Machine-learning estimates.

Q: What does ML-DFT (r2SCAN) give for Hf₃N₄ in #2 (remark: without LO-TO splitting)?
A: The maximum zone-center phonon frequency (no LO-TO splitting) is 766 cm-1.

Task: estimate the ML-r2SCAN+rVV10 result for KSnAs in #9 (remark: without LO-TO splitting).
Answer: maximum zone-center phonon frequency (no LO-TO splitting) 214 cm-1

Q: What does ML-DFT (r2SCAN) give for Li₈Be₃CdGe₄Se₁₆ in #11 (remark: without LO-TO splitting)?
A: The maximum zone-center phonon frequency (no LO-TO splitting) is 515 cm-1.

Q: What does ML-DFT (r2SCAN) give for Bi₃Al₅GeO₁₄ in #164 (remark: without LO-TO splitting)?
A: The maximum zone-center phonon frequency (no LO-TO splitting) is 874 cm-1.

Q: What does ML-DFT (r2SCAN) give for CaMgSn₂O₆ in #123 (remark: without LO-TO splitting)?
A: The maximum zone-center phonon frequency (no LO-TO splitting) is 753 cm-1.

Task: estimate the ML-r2SCAN+rVV10 result for KGd₂CuSe₄ in #63 (remark: without LO-TO splitting).
Answer: maximum zone-center phonon frequency (no LO-TO splitting) 209 cm-1

Q: What does ML-r2SCAN+U give for CoSi(BO₃)₂ in #148 (remark: without LO-TO splitting)?
A: The maximum zone-center phonon frequency (no LO-TO splitting) is 1269 cm-1.

Task: estimate the ML-r2SCAN+U result for Cr₂GeO₄F₂ in #62 (remark: without LO-TO splitting).
Answer: maximum zone-center phonon frequency (no LO-TO splitting) 841 cm-1

Q: What does ML-DFT (r2SCAN) give for TiTaNbO₄N₂ in #115 (remark: without LO-TO splitting)?
A: The maximum zone-center phonon frequency (no LO-TO splitting) is 877 cm-1.

Task: estimate the ML-DFT (r2SCAN) result for BaCa₄GdSc₃O₁₆ in #47 (remark: without LO-TO splitting).
Answer: maximum zone-center phonon frequency (no LO-TO splitting) 943 cm-1

Task: estimate the ML-hybrid DFT (HSE06) result for K₂Mg₅SnO₈ in #166 (remark: without LO-TO splitting).
Answer: maximum zone-center phonon frequency (no LO-TO splitting) 655 cm-1

Task: estimate the ML-PBE0 result for SrIF₃ in #187 (remark: without LO-TO splitting).
Answer: maximum zone-center phonon frequency (no LO-TO splitting) 424 cm-1

Q: What does ML-DFT (r2SCAN) give for ZnBiO3 in R-3 (remark: without LO-TO splitting)?
A: The maximum zone-center phonon frequency (no LO-TO splitting) is 540 cm-1.

Q: What does ML-r2SCAN+U give for Rb₂MoO₃(SeO₃) in #62 (remark: without LO-TO splitting)?
A: The maximum zone-center phonon frequency (no LO-TO splitting) is 953 cm-1.

Q: What does ML-DFT (r2SCAN) give for KAgCrO₄ in #20 (remark: without LO-TO splitting)?
A: The maximum zone-center phonon frequency (no LO-TO splitting) is 933 cm-1.

Task: estimate the ML-DFT (r2SCAN) result for ordered Ga₂Sn₀.₅Ge₀.₅S₄ in #15 (remark: without LO-TO splitting).
Answer: maximum zone-center phonon frequency (no LO-TO splitting) 388 cm-1

Task: estimate the ML-r2SCAN+rVV10 result for Li₂ZrCl₆ in #148 (remark: without LO-TO splitting).
Answer: maximum zone-center phonon frequency (no LO-TO splitting) 359 cm-1

Task: estimate the ML-r2SCANh result for CuCd₂GaS₄ in #5 (remark: without LO-TO splitting).
Answer: maximum zone-center phonon frequency (no LO-TO splitting) 353 cm-1

Q: What does ML-DFT (r2SCAN) give for La₃Ga₂Rh₂Au₂ in #25 (remark: without LO-TO splitting)?
A: The maximum zone-center phonon frequency (no LO-TO splitting) is 191 cm-1.

Q: What does ML-r2SCAN+U give for Cu₂PdZrO₆ in #146 (remark: without LO-TO splitting)?
A: The maximum zone-center phonon frequency (no LO-TO splitting) is 670 cm-1.

Q: What does ML-DFT (r2SCAN) give for C₁₄H₉ClN₂O₂ in #4 (remark: without LO-TO splitting)?
A: The maximum zone-center phonon frequency (no LO-TO splitting) is 3139 cm-1.

Task: estimate the ML-DFT (r2SCAN) result for ZnCd₂SnPb₂F₁₂ in #65 (remark: without LO-TO splitting).
Answer: maximum zone-center phonon frequency (no LO-TO splitting) 444 cm-1

Task: estimate the ML-DFT (r2SCAN) result for ScInAgMo₂O₁₀ in #2 (remark: without LO-TO splitting).
Answer: maximum zone-center phonon frequency (no LO-TO splitting) 913 cm-1

Task: estimate the ML-DFT (r2SCAN) result for K₂U₂Te₄WO₁₈ in #2 (remark: without LO-TO splitting).
Answer: maximum zone-center phonon frequency (no LO-TO splitting) 902 cm-1

Q: What does ML-r2SCAN+rVV10 give for Zn₂AlO₂N in #29 (remark: without LO-TO splitting)?
A: The maximum zone-center phonon frequency (no LO-TO splitting) is 778 cm-1.

Q: What does ML-DFT (r2SCAN) give for Sc₄Si₃ in #220 (remark: without LO-TO splitting)?
A: The maximum zone-center phonon frequency (no LO-TO splitting) is 349 cm-1.

Task: estimate the ML-r2SCAN+rVV10 result for Y2MnTe4 in Fd-3m (remark: without LO-TO splitting).
Answer: maximum zone-center phonon frequency (no LO-TO splitting) 203 cm-1

Q: What does ML-DFT (r2SCAN) give for NiPdGa in #62 (remark: without LO-TO splitting)?
A: The maximum zone-center phonon frequency (no LO-TO splitting) is 255 cm-1.

Task: estimate the ML-r2SCAN+U+rVV10 result for Tl₃Mg₂Br₉ in #28 (remark: without LO-TO splitting).
Answer: maximum zone-center phonon frequency (no LO-TO splitting) 282 cm-1

Task: estimate the ML-r2SCAN+U result for PaMn₂O₅ in #55 (remark: without LO-TO splitting).
Answer: maximum zone-center phonon frequency (no LO-TO splitting) 699 cm-1

Q: What does ML-DFT (r2SCAN) give for La3PH18C12N9 in P-1 (remark: without LO-TO splitting)?
A: The maximum zone-center phonon frequency (no LO-TO splitting) is 3462 cm-1.

Task: estimate the ML-r2SCAN+U result for BaMn₂O₄ in #57 (remark: without LO-TO splitting).
Answer: maximum zone-center phonon frequency (no LO-TO splitting) 684 cm-1